According to ML-r2SCAN with HSE06 band edges, antisite P on the Cu sublattice in Cu1 H1 O6 P2 (C2/c) (under the most favorable growth conditions for the defect) (remark: further charges may be stable) has a formation energy for E_F in the middle of the band gap of 5.1 eV.